Estimates from a network trained on simulations (not calculations).

crystal  theory  remark  E [GPa]
amorphous Si66Ir26Ca8 oxide  ML-r2SCAN+rVV10  a learned potential made the glass  67
a-Si0.783N0.217:H (17 at.% H, mass density 1.855 g cm⁻³)  ML-r2SCAN+rVV10  a learned potential made the glass  69
a-LaAlZrOx (La:Al:Zr = 65:23:12)  ML-r2SCAN+rVV10  a learned potential made the glass  90
a-Ge–Sb–S (50 at.% Ge, 32 at.% Sb and 18 at.% S)  ML-r2SCAN+rVV10  a learned potential made the glass  47.5
a-Ba–Ge–As–Sb (43 at.% Ba, 36 at.% Ge, 9 at.% As and 12 at.% Sb)  ML-r2SCAN+rVV10  a learned potential made the glass  31.4
amorphous As28Te63Se9  ML-r2SCAN+rVV10  a learned potential made the glass  18.7
Co–Al–B metallic glass (83 at.% Co, 6 at.% Al and 11 at.% B)  ML-r2SCAN  a learned potential made the glass; the modulus is about 15% above a fully relaxed glass's  160
amorphous Al80Bi20 oxide  ML-r2SCAN+rVV10  a learned potential made the glass  120